# Machine-learning estimates for known or invented materials (not simulated directly)

Calculations on V<sub>3</sub>Na<sub>12</sub>SbTe<sub>12</sub>O<sub>4</sub> in Cmc2<sub>1</sub> with ML-DFT-r2SCAN yield a wavenumber of the most intense infrared band of 724 1/cm.